# Approximate values from a learned model for possibly hypothetical materials

Calculations on Imma SiB3(110)/Pnnm InS(010), fit 2 with ML-r2SCAN+rVV10 with HSE06 band edges yield a valence-band edge of the film above that of the substrate of -0.07 eV.

With ML-r2SCAN+rVV10 with HSE06 band edges, we obtain for C2/c Ba2ZnO3(001) on Fm-3m SnF3(110) a valence-band edge of the film above that of the substrate of 0.40 eV.

Calculations on F-43m BN(110) on Pm-3m SrTiO3(110), fit 3 with ML-r2SCAN+rVV10 with HSE06 band edges yield a valence-band edge of the film above that of the substrate of 1.37 eV.

Calculations on Immm RbO(001)/I4_1/a ZrGeO4(001) with ML-r2SCAN+rVV10 with HSE06 band edges yield a valence-band edge of the film above that of the substrate of 4.42 eV.

With ML-r2SCAN+rVV10 with HSE06 band edges, we obtain for R-3m CdCN2(01-12)/Fm-3m Cs2PtCl6(100), fit 2 a valence-band edge of the film above that of the substrate of 1.32 eV.

With ML-r2SCAN+rVV10 with HSE06 band edges, we obtain for Fm-3m CdF2(111)/I4/mcm SrS2(112), fit 3 a valence-band edge of the film above that of the substrate of -4.64 eV.

With ML-r2SCAN+rVV10 with HSE06 band edges, we obtain for P4/ncc Sr3SiO5(110)/F-43m BN(110) a valence-band edge of the film above that of the substrate of 1.00 eV.

With ML-r2SCAN+rVV10 with HSE06 band edges, we obtain for Pnnm In4Se3(100) on P42/nmc HfO2(001) a valence-band edge of the film above that of the substrate of 3.84 eV.

Calculations on P4/nmm SrHBr(001)/P3_221 SiO2(10-10) with ML-r2SCAN+rVV10 with HSE06 band edges yield a valence-band edge of the film above that of the substrate of 2.64 eV.

Calculations on P-4m2 HgCdTe2(001) [zincblende (100)]/F-43m ZnS(110) with ML-r2SCAN+rVV10 with HSE06 band edges yield a valence-band edge of the film above that of the substrate of 1.43 eV.

With ML-r2SCAN+rVV10 with HSE06 band edges, we obtain for I4_1/amd HfSiO4(110)/P2_1/m ZrS3(001) a valence-band edge of the film above that of the substrate of -2.78 eV.

Calculations on Fd-3m Ge(100) on P63mc ZnO(10-10) with ML-r2SCAN+rVV10 with HSE06 band edges yield a valence-band edge of the film above that of the substrate of 2.62 eV.

Calculations on P-4m2 HgCdTe2(100) [zincblende (110)]/P4_2/mnm TiO2(100) with ML-r2SCAN+rVV10 with HSE06 band edges yield a valence-band edge of the film above that of the substrate of 2.72 eV.

Calculations on Ia-3 Lu2O3(110) on R-3c LaAlO3(11-20) with ML-r2SCAN+rVV10 with HSE06 band edges yield a valence-band edge of the film above that of the substrate of 0.23 eV.

Calculations on Cmc2_1 Ca3Ti2O7(110)/C2/c Y2GeO5(10-1) with ML-r2SCAN+rVV10 with HSE06 band edges yield a valence-band edge of the film above that of the substrate of 0.33 eV.

Calculations on I4/mmm SrO2(001)/Pnma LaGaO3(110) with ML-r2SCAN+rVV10 with HSE06 band edges yield a valence-band edge of the film above that of the substrate of 0.97 eV.